interface between molybdenum(110) and titanium monosilicide (001)
functional: ML-r2SCAN+rVV10
remark: this method failed a lab check
work of separation (WoS): 4.13 J m⁻²

interface between niobium(110) and Hf-terminated hafnium diboride (0001)
functional: ML-r2SCAN+rVV10
remark: this method failed a lab check
work of separation (WoS): 4.55 J m⁻²

Ag(111) on Ga-ended Ti2GaC(0001) (211 MAX structure)
functional: ML-r2SCAN+rVV10
remark: this method failed a lab check
work of separation (WoS): 2.22 J m⁻²

interface between yttrium(0001) and lithium phosphate (110)
functional: ML-r2SCAN+rVV10
remark: this method failed a lab check
work of separation (WoS): 0.79 J m⁻²

interface between sodium(110) and magnesium titanate (10−14)
functional: ML-r2SCAN+rVV10
remark: this method failed a lab check
work of separation (WoS): 0.70 J m⁻²

interface between lead(111) and rutile-type titanium dioxide (100)
functional: ML-r2SCAN+rVV10
remark: this method failed a lab check
work of separation (WoS): 0.42 J m⁻²

interface between ruthenium(0001) and tin dioxide (100)
functional: ML-r2SCAN+rVV10
remark: this method failed a lab check
work of separation (WoS): 2.23 J m⁻²

interface between gold(111) and Si-terminated trimolybdenum silicide (110)
functional: ML-r2SCAN+rVV10
remark: this method failed a lab check
work of separation (WoS): 2.57 J m⁻²

interface between CuZn(110) and rhenium trioxide (110)
functional: ML-r2SCAN+rVV10
remark: this method failed a lab check
work of separation (WoS): 0.83 J m⁻²

Ir(111) on WSi2(001) (molybdenum disilicide structure)
functional: ML-r2SCAN+rVV10
remark: this method failed a lab check
work of separation (WoS): 4.97 J m⁻²

interface between aluminum(001) and vanadium nitride (001)
functional: ML-r2SCAN+rVV10
remark: this method failed a lab check
work of separation (WoS): 1.46 J m⁻²

interface between platinum(111) and Sn-terminated zirconium tin carbide (0001)
functional: ML-r2SCAN+rVV10
remark: this method failed a lab check
work of separation (WoS): 3.75 J m⁻²

interface between aluminum(001) and N-terminated ditantalum nitride (11−21)
functional: ML-r2SCAN+rVV10
remark: this method failed a lab check
work of separation (WoS): 2.22 J m⁻²

interface between aluminum(001) and dititanium nitride (111)
functional: ML-r2SCAN+rVV10
remark: this method failed a lab check
work of separation (WoS): 2.44 J m⁻²

interface between nickel(001) and beryllium oxide (11−20)
functional: ML-r2SCAN+rVV10
remark: this method failed a lab check
work of separation (WoS): 1.09 J m⁻²

interface between silver(111) and ceria(110)
functional: ML-r2SCAN+rVV10
remark: this method failed a lab check
work of separation (WoS): 0.86 J m⁻²

interface between scandium trialuminide (111) and magnesium aluminate (001)
functional: ML-r2SCAN+rVV10
remark: this method failed a lab check
work of separation (WoS): 0.65 J m⁻²

interface between silver(111) and lithium niobate (11−20)
functional: ML-r2SCAN+rVV10
remark: this method failed a lab check
work of separation (WoS): 0.61 J m⁻²

interface between gallium(010) and B-terminated scandium diboride (0001)
functional: ML-r2SCAN+rVV10
remark: this method failed a lab check
work of separation (WoS): 3.15 J m⁻²

interface between sodium(110) and molybdenum mononitride (0001)
functional: ML-r2SCAN+rVV10
remark: this method failed a lab check
work of separation (WoS): 1.74 J m⁻²

interface between AgMg(110) and K-terminated potassium magnesium fluoride (001)
functional: ML-r2SCAN+rVV10
remark: this method failed a lab check
work of separation (WoS): 0.32 J m⁻²

interface between yttrium(0001) and scandium disilicate (110)
functional: ML-r2SCAN+rVV10
remark: this method failed a lab check
work of separation (WoS): 1.65 J m⁻²

interface between yttrium(0001) and nickel germanide (011)
functional: ML-r2SCAN+rVV10
remark: this method failed a lab check
work of separation (WoS): 3.25 J m⁻²

interface between copper(001) and TiAl-terminated Ti3AlC(001)
functional: ML-r2SCAN+rVV10
remark: this method failed a lab check
work of separation (WoS): 3.21 J m⁻²